These calculated values have been blurred a little, so none is exact

We ran approximate HSE06 on the vacancy–H complex (V_{O}–H_{i}) in m-hafnium(IV) oxide (remark: the atom fills the vacancy) and found that its charge-state transition level (3+/+) under the CBM is 3.45 eV. When C on O's site next to Ca on Al's site in α-Al2O3 (R-3c) is calculated with approximate HSE06 (remark: the host may rearrange around C_O–Ca_Al(+2); the host may rearrange around C_O–Ca_Al(+3)), the charge-state transition level (3+/2+) under the CBM is 6.24 eV.